Machine-learning estimates for materials that may not exist.

Task: estimate the ML-r2SCAN+rVV10 with HSE06 band edges result for Li on Mg's site in MgHgIn4Se8 (space group F-43m) (remark: further charges may be stable).
Answer: transition level above valence band (0/-1) 0.09 eV

Q: What does ML-DFT (r2SCAN) give for a (211) slab of sillenite-type Bi$_{12}$GeO$_{20}$?
A: The surface energy is 0.59 J/m².

Q: What does ML-DFT (r2SCAN) give for Sr3Ta3VSn2Pb4 (space group P-3m1)?
A: The shear modulus is 32.6 GPa.

Q: What does ML-r2SCAN+rVV10 give for cubic TiN (100)/hexagonal Tm (0001) (remark: this method failed a lab check)?
A: The work of separation is 2.58 J/m².